Ca₃Mn₄V₃S₆O₆ (P1, triclinic) by ML-r2SCAN+U => electron effective mass m* 8.2 mₑ
ZnF₂ (P2₁/c, monoclinic) by ML-r2SCAN+rVV10 => electron effective mass m* 0.46 mₑ
Cr₃Si₄O₁₂ (P1, triclinic) by ML-r2SCAN+U => electron effective mass m* 10.5 mₑ
ScAlSeSO (Immm, orthorhombic) by ML-r2SCAN+rVV10 => electron effective mass m* 0.67 mₑ
Pb6PdTeO10 (P-1) by ML-r2SCAN => electron effective mass m* 1.09 mₑ
Sc₂Si₇C₇N₂ (Pmn2₁, orthorhombic) by ML-HSE06 with spin-orbit coupling where it matters, over all directions => electron effective mass m* 0.56 mₑ
SrAg₂SnS₄ (I222, orthorhombic) by ML-r2SCAN+rVV10 => electron effective mass m* 0.28 mₑ
C₁₂H₃₂Sn₂Si₄ (P1̄, triclinic) by ML-r2SCAN+rVV10 => electron effective mass m* 1.17 mₑ